Estimates for ideal, clean interfaces

{"compound": "Ca3Ti2O7(100)/KMgH3(100) interface", "method": "surrogate r2SCAN+rVV10", "work of separation [J/m²]": 0.5}